Properties predicted by machine learning for materials that may not exist (not first-principles results).

Task: estimate the ML-r2SCAN with hybrid band edges result for the amorphous La0.5Tb0.5O1.09N0.27/1L-MoS2 insulator-semiconductor interface (remark: a learned potential made the glass; this method failed a lab check; 4f levels left out).
Answer: electron injection barrier 2.68 eV

Task: estimate the ML-r2SCAN with HSE06 band edges result for a substitutional Ni impurity at the Mg site (Ni_Mg) in Mg2SiS4 (Pnma) (at the chemical potential limit most favorable to the defect) (remark: further charges may be stable).
Answer: defect formation energy with E_F halfway between the VBM and CBM 0.09 eV

Task: estimate the ML-HSE06 + SOC result for In0.0625Al0.9375As0.6875P0.3125/Sn0.03125Ge0.96875 on Ge(110) (remark: this method failed a lab check).
Answer: hole barrier from the first layer into the second layer -1.36 eV

Q: What does ML-r2SCAN+U give for strontium fluoride (SrF2) (P42/mnm) (remark: without LO-TO splitting)?
A: The highest optical phonon frequency at Γ is 381 cm⁻¹.